A fitted model's guesses for real and hypothetical materials (not calculations)

[ML-r2SCAN meta-GGA] Ba3SnSi2O8 (11-20) surface (space group P-3m1): specific surface energy = 0.56 J/m2